Surrogate-model predictions

Crystal & Symmetry & Case & Theory & Result \\
\hline
cubic BN & - & Cl substituting for N directly beside the Cl interstitial & estimated HSE06 & charge-neutral pair binding energy 2.73 eV \\
alpha-BeO & - & substitutional F on the O sublattice next to a Re_Be substitution & ML-HSE06 & equilibrium binding energy at the valence band's top -2.22 eV \\
crystalline InGaZnO4, with Ga and Zn ordered in rows & - & S substituting for O immediately neighbouring one K atom in place of a host In atom & surrogate HSE06 & binding energy (positive if they attract) (K_In(+1) + S_O(+2) → K_In–S_O(+3)) 3.43 eV \\
diamond-cubic Ge & Fd-3m & complex of a B_Ge substitution and an extra, interstitial Cl atom & ML-predicted HSE06 & binding energy for E_F pinned at mid-gap 0.67 eV \\
anatase TiO2 & I41/amd & B on Ti's site next to interstitial vanadium (V, which isn't a vacancy) & ML-predicted HSE06 & E$_b$ (neutral defects, energy released on pairing) 3.52 eV \\
zinc-blende ZnS & - & F on S's site next to Y on Zn's site & surrogate HSE06 & binding energy of the pair in charge state 0 1.49 eV \\
wurtzite AlN & - & Sn occupying one Al site directly beside Sc on the Al sublattice & ML-HSE06 & binding energy of the complex formed via Sc_Al(0) + Sn_Al(+1) → Sc_Al–Sn_Al(+1) -0.02 eV \\
4H-SiC & - & nearest-neighbor pair of a sodium interstitial and indium at a carbon site & ML-estimated HSE06 & binding energy for In_C(-1) + Na_i(+1) → In_C–Na_i(0) 0.9 eV \\
monoclinic Ga2O3 & - & Sb on Ga's site next to Ti on Ga's site & ML-estimated HSE06 & pair binding energy (Sb_Ga(+2) + Ti_Ga(+1) → Sb_Ga–Ti_Ga(+3)) -0.62 eV \\
θ-Al2O3 & - & complex of the C_Al substitutional defect and the Cl_i defect at nearest-neighbour separation & estimated HSE06 & binding energy evaluated at mid-gap 2.09 eV \\
α-quartz SiO2 & - & nearest-neighbor pair of Lu substituting for Si and C on the Si site & estimated HSE06 & binding energy (positive if they attract) (C_Si(+1) + Lu_Si(0) → C_Si–Lu_Si(+1)) 1.65 eV \\
β-Si3N4 & - & Sn occupying one Si site immediately neighbouring Ti at a site normally held by Si & surrogate HSE06 & defect-pair binding energy for Sn_Si(-2) + Ti_Si(-1) → Sn_Si–Ti_Si(-3) -0.58 eV \\